{"formula": "single-layer PtSe2 in contact with NbS2", "xc": "ML-r2SCAN+rVV10", "work of separation without relaxation [J/m²]": 0.32}
{"formula": "single-layer ZrS3 in contact with VS2", "xc": "ML-r2SCAN+rVV10", "work of separation without relaxation [J/m²]": 0.29}
{"formula": "single-layer MoSSe (S side down) in contact with Mg (0001)", "xc": "ML-r2SCAN+rVV10", "work of separation without relaxation [J/m²]": 0.70}
{"formula": "single-layer WSe2 in contact with TiC (100)", "xc": "ML-r2SCAN+rVV10", "work of separation without relaxation [J/m²]": 0.43}
{"formula": "single-layer Bi2Se3 in contact with Tl (0001)", "xc": "ML-r2SCAN+rVV10", "work of separation without relaxation [J/m²]": 0.52}
{"formula": "single-layer SnSe2 in contact with In (001)", "xc": "ML-r2SCAN+rVV10", "work of separation without relaxation [J/m²]": 1.26}
{"formula": "single-layer ZrSe2 in contact with PdBi2", "xc": "ML-r2SCAN+rVV10", "work of separation without relaxation [J/m²]": 0.46}
{"formula": "single-layer BiOI in contact with Pt (100)", "xc": "ML-r2SCAN+rVV10", "work of separation without relaxation [J/m²]": 0.97}
{"formula": "single-layer MoSSe (S side down) in contact with Td-WTe2", "xc": "ML-r2SCAN+rVV10", "work of separation without relaxation [J/m²]": 0.28}
{"formula": "single-layer PdSe2 in contact with NbS2", "xc": "ML-r2SCAN+rVV10", "work of separation without relaxation [J/m²]": 0.33}
{"formula": "single-layer WSSe (Se side down) in contact with Pd (100)", "xc": "ML-r2SCAN+rVV10", "work of separation without relaxation [J/m²]": 1.32}
{"formula": "single-layer WSi2N4 in contact with Fe (100)", "xc": "ML-r2SCAN+rVV10", "work of separation without relaxation [J/m²]": 0.44}
{"formula": "single-layer α-In2Se3 (tetrahedral In down) in contact with Cd (0001)", "xc": "ML-r2SCAN+rVV10", "work of separation without relaxation [J/m²]": 0.36}
{"formula": "single-layer SnS2 in contact with Cu (111)", "xc": "ML-r2SCAN+rVV10", "work of separation without relaxation [J/m²]": 1.96}
{"formula": "single-layer GeSe in contact with CuZn (110)", "xc": "ML-r2SCAN+rVV10", "work of separation without relaxation [J/m²]": 1.12}
{"formula": "monolayer BiOCl on ZrSiSe", "xc": "ML-r2SCAN+rVV10", "work of separation without relaxation [J/m²]": 0.22}
{"formula": "single-layer GaTe in contact with RuO2 (110)", "xc": "ML-r2SCAN+rVV10", "work of separation without relaxation [J/m²]": 0.40}
{"formula": "single-layer WSi2N4 in contact with Ru (10-10)", "xc": "ML-r2SCAN+rVV10", "work of separation without relaxation [J/m²]": 0.61}
{"formula": "single-layer MoSi2N4 in contact with PdBi2", "xc": "ML-r2SCAN+rVV10", "work of separation without relaxation [J/m²]": 0.31}
{"formula": "single-layer HfSe2 in contact with TaC (100)", "xc": "ML-r2SCAN+rVV10", "work of separation without relaxation [J/m²]": 0.92}
{"formula": "single-layer PtS2 in contact with Ru (0001)", "xc": "ML-r2SCAN+rVV10", "work of separation without relaxation [J/m²]": 2.04}
{"formula": "single-layer SnSe2 in contact with Ag (100)", "xc": "ML-r2SCAN+rVV10", "work of separation without relaxation [J/m²]": 1.10}
{"formula": "monolayer ZrS3 on Ni(111)", "xc": "ML-r2SCAN+rVV10", "work of separation without relaxation [J/m²]": 2.45}
{"formula": "monolayer GaSe on NiSi2(111)", "xc": "ML-r2SCAN+rVV10", "work of separation without relaxation [J/m²]": 0.32}
{"formula": "single-layer MoSi2N4 in contact with Ni (111)", "xc": "ML-r2SCAN+rVV10", "work of separation without relaxation [J/m²]": 0.52}
{"formula": "single-layer PdS2 in contact with Ti (0001)", "xc": "ML-r2SCAN+rVV10", "work of separation without relaxation [J/m²]": 6.92}
{"formula": "monolayer SnSe on HfSiS", "xc": "ML-r2SCAN+rVV10", "work of separation without relaxation [J/m²]": 0.38}
{"formula": "monolayer MoSe2 on Nb(110)", "xc": "ML-r2SCAN+rVV10", "work of separation without relaxation [J/m²]": 1.70}
{"formula": "single-layer PtS2 in contact with TiTe2", "xc": "ML-r2SCAN+rVV10", "work of separation without relaxation [J/m²]": 0.27}
{"formula": "single-layer PtS2 in contact with Cu (111)", "xc": "ML-r2SCAN+rVV10", "work of separation without relaxation [J/m²]": 1.34}
{"formula": "single-layer SnSe in contact with Tl (10-10)", "xc": "ML-r2SCAN+rVV10", "work of separation without relaxation [J/m²]": 0.50}
{"formula": "monolayer BiOBr on 1T-TaSe2", "xc": "ML-r2SCAN+rVV10", "work of separation without relaxation [J/m²]": 0.23}